Machine-learning estimates, not calculations

## film of SnS(100) on Dy$_{2}$O$_{2}$Te(103)
estimated r2SCAN+rVV10 results
work of separation W$_{sep}$: 0.5 J/m²

## film of Ti(10-10) on FeAl$_{3}$Si$_{2}$(100)
estimated r2SCAN+rVV10 results
work of separation W$_{sep}$: 3.9 J/m²